Ba2NpN3 [Cmme] / ML-r2SCAN / effective mass of holes: 1.3 m0
Ag2MoO4 [I-42m] / ML-r2SCAN / effective mass of holes: 1.9 m0